Surrogate-model predictions

compound	symmetry	case	method	remark	result
GaP	-	Na$_\text{i}$-Fe$_\text{Ga}$ pair	surrogate HSE06	-	E$_{bind}$ (positive if bound) for neutral pair from neutral constituents 1.98 eV
AlAs	-	C$_\text{i}$-N$_\text{As}$ pair	ML-predicted HSE06	-	E$_{bind}$ (positive if bound) for n-type limit, E$_F$ = E$_c$ 1.13 eV
hexagonal La$_2$O$_3$	-	Zn$_\text{La}$-Y$_\text{La}$ pair	ML-predicted HSE06	-	E$_{bind}$ (positive if bound) for Y$_\text{La}^{0}$ + Zn$_\text{La}^{-3}$ ⇌ (Y$_\text{La}$-Zn$_\text{La}$)$^{-3}$ 0.19 eV
C	Fd-3m	Cr migration by the interstitial mechanism, diamond-cubic, charge 0	estimated HSE06	-	migration barrier 2.56 eV
ZrO$_2$	P2$_1$/c	migration of the N interstitial, monoclinic, q=+1	surrogate HSE06	-	migration barrier 2.68 eV
AlN	-	C$_\text{i}$-Sb$_\text{Al}$ pair	ML-HSE06	-	E$_{bind}$ (positive if bound) for Sb$_\text{Al}^{+2}$ + C$_\text{i}^{+1}$ ⇌ (Sb$_\text{Al}$-C$_\text{i}$)$^{+3}$ -1.14 eV
α-Al2O3	R-3c	Be on Al's site next to a vacancy of Al	ML-HSE06	-	E$_{bind}$ (positive if bound) for neutral pair from neutral constituents 1.04 eV
Si	-	Cl$_\text{i}$-Au$_\text{Si}$ pair	estimated HSE06	shallow levels aren't counted	E(+2/+1) - E$_{VBM}$ 0.01 eV